Surrogate-model predictions

ML-estimated r²SCAN+rVV10 run on TiAl(101)/O-ended PdCoO2(0001) (delafossite type) (remark: this method has passed no lab check, and failed one on pairs that react) finished: separation work = 4.96 J m⁻²